ML estimates for materials that may not exist (not first-principles results):

formula & symmetry & system & method & VBM depth below vacuum [eV] \\
\hline
KLuO2 & R-3m & (10-14) surface, from the bulk band edges & ML-HSE06 & 4.84 \\
Ba2MgTeO6 & I4/m & (110) surface, from the bulk band edges & ML-r2SCAN & 4.39 \\
tetragonal MgGa₂SnAs₄(001) surface & I4̄2m, No. 121 & from the bulk band edges & ML-r2SCAN & 5.07 \\
monoclinic LaYMo₃O₁₂(001) surface & P2₁, No. 4 & from the bulk band edges & ML-HSE06 & 9.87 \\
orthorhombic Li₅SiO₄(010) surface & Pnnm, No. 58 & from the bulk band edges & ML-HSE06 & 4.05 \\
monoclinic caesium tetraiodomercurate (Cs₂HgI₄) & P2₁/m, No. 11 & (010) surface plane, from the bulk band edges & ML-HSE06 & 6.31 \\
hexagonal W₃Se₄O₂(101̄1) surface & P6̄m2, No. 187 & from the bulk band edges & ML-r²SCAN+rVV10 & 5.21 \\
Ba2Ga2O5 & Pbca & (010) surface, from the bulk band edges & ML-r2SCAN & 3.74 \\